Task: estimate the ML-r²SCAN result for CrGaSiNiGePt (P4/nmm, no. 129).
Answer: G 48.2 GPa

Q: What does ML-r2SCAN+rVV10 give for amorphous Sn60Si34Mn6 oxide (remark: a learned potential made the glass)?
A: The formation energy relative to the pure elements is -2.13 eV/atom.

Q: What does ML-r2SCAN, quasi-harmonic to first order give for hafnium indium carbide (P6_3/mmc, no. 194)?
A: The r²SCAN orientation-averaged coefficient of linear thermal expansion at 300 K is 7.0 ppm/K.

Q: What does ML-r2SCAN+rVV10 give for the HfSiS/1L-MoSSe (S side down) junction?
A: The rigid work of separation is 0.30 J m⁻².